Estimates for ideal, clean interfaces

ML-r²SCAN+rVV10 predicts that orthorhombic ScSi (010) with a tetragonal Hf2Si (101) overlayer has a work of separation of 2.23 J/m².

ML-r²SCAN+rVV10 gives Pm-3m Sc3InN(110) on Pnnm PtO2(110) (remark: this method failed a lab check: work of separation) a work of separation of 4.79 J/m².

ML-r²SCAN+rVV10 predicts that orthorhombic SrHfO3 (010) with a monoclinic TiO (20-1) overlayer (remark: this method failed a lab check: work of separation) has a work of separation of 2.28 J/m².

ML-r²SCAN+rVV10 predicts that the Ce (111)/V-terminated V2AlC (0001) (211 MAX type) interface (remark: this method has passed no lab check, and failed one on pairs that react) has a work of separation of 3.39 J/m².

ML-r²SCAN+rVV10 gives cubic ZrRh3 (110) with a hexagonal Ta3AlC2 (0001) overlayer a work of separation of 5.76 J/m².

ML-r²SCAN+rVV10 gives γ-Ni (111) with an antifluorite Rh2P (110) overlayer a work of separation of 3.48 J/m².

ML-r²SCAN+rVV10 gives rhombohedral Ti8C5 (01-12) with a cubic CoSi (100) overlayer a work of separation of 3.92 J/m².

ML-r²SCAN+rVV10 gives hexagonal C (0001) with a cubic LaMg (100) overlayer a work of separation of 1.14 J/m².

ML-r²SCAN+rVV10 predicts that tetragonal AlInP2 (001) [zincblende (100)] with an orthorhombic Cr3C2 (100) overlayer (remark: this method failed a lab check: work of separation) has a work of separation of 2.77 J/m².

ML-r²SCAN+rVV10 gives P6/mmm YSi2(10-10) on P63/mmc YSF(10-10) (remark: this method failed a lab check: work of separation) a work of separation of 0.38 J/m².

ML-r²SCAN+rVV10 predicts that B2 TlCl (110) with a tetragonal BaTiO3 (100) overlayer has a work of separation of 0.7 J/m².

ML-r²SCAN+rVV10 gives wolframite-type ZnWO4 (110) with a cubic FeCo (110) overlayer (remark: this method failed a lab check: work of separation) a work of separation of 1.8 J/m².